Surrogate-model predictions for known or invented materials.

ML-HSE06 hybrid DFT run on HgGa4P4S (space group R3m), Mg on Ga's site (remark: further charges may be stable) finished: (0/1-) thermodynamic transition level above the valence band edge = 0.0 eV
ML-r2SCAN meta-GGA run on crystalline Ti3NiC4/a-HfO2 stack (remark: a learned potential made the glass; this method failed a lab check) finished: effective work function of the metal on the dielectric = 4.6 eV